Surrogate-model predictions for possibly hypothetical materials:

[ML-r2SCAN shifted to the HSE06 gap] CuTb₃GeSe₇ (space group P1̄, #2): refractive index at long wavelengths = 2.82
[ML-DFT (r2SCAN)] Ca2Pt3PdSn4 (space group P-4m2): elastic constant (C33) = 133 GPa